# Approximate values from a learned model for materials that may not exist

When the Nd$_2$Y$_{18}$Nb$_9$RuC$_{28}$(10$\bar{1}$0) surface [P3m1] is calculated with ML-r2SCAN meta-GGA, the work function Φ is 2.9 eV.